ML estimates for possibly hypothetical materials:

[ML-r²SCAN+D3] amorphous Si19Ga14Se67 (remark: a learned potential made the glass): formation energy = -0.42 eV/atom
[an ML model of a dielectric-dependent hybrid + SOC] AgTa0.75Nb0.25O3/PbZr0.5Sn0.5O3 heterojunction on KTaO3(001) (remark: this method failed a lab check): electron barrier from the first layer into the second = 0.33 eV